Learned estimates of DFT results for possibly hypothetical materials (not first-principles results):

When In2IrPtSn4 (Amm2, #38) is calculated with ML-r²SCAN, the modulus of rigidity is 33.7 GPa.
When PtAu2Sn4 (C2/m, #12) is calculated with ML-r²SCAN, the modulus of rigidity is 30.2 GPa.
We ran ML-r²SCAN on Na3B3C20 (Pm-3n, #223) and found that its modulus of rigidity is 117 GPa.
We ran ML-r2SCAN+rVV10 on BaICl (barium chloride iodide) (Pnma, #62) and found that its modulus of rigidity is 14.4 GPa.
We ran ML-r²SCAN on Ni8Se3S13 (P1) and found that its modulus of rigidity is 44.6 GPa.
We ran ML-r²SCAN on Pb2As6O11 (P1, #1) and found that its modulus of rigidity is 13.3 GPa.
When LaSiO3 (Pnma, #62) is calculated with ML-r2SCAN+rVV10, the modulus of rigidity is 59 GPa.
When Ca2Sc2CSb2 (I4/mmm, #139) is calculated with ML-r²SCAN, the modulus of rigidity is 45.2 GPa.